Estimates, from a fitted model

Columns: ML-estimated bulk modulus K [GPa]; ML-estimated thermal conductivity [W/(m K)]; ML-estimated ΔH_f [eV atom⁻¹]
Mg0.04Sr0.96S is 56, 6.3, -2.42
Ta$_{5}$Ge$_{3}$ is 209, 9.7, -0.40
V2NiO4 is 176, 6.5, -2.21
CeCuAs is 81, 2.69, -1.00
Se$_{4}$Co is 55, 2.64, -0.27
PrRu₄As₁₀.₈P₁.₂ is 137, 3.20, -0.51
NaTaS$_{3}$ is 43.3, 1.13, -1.17
CrGaCoAu is 158, 11.7, -0.13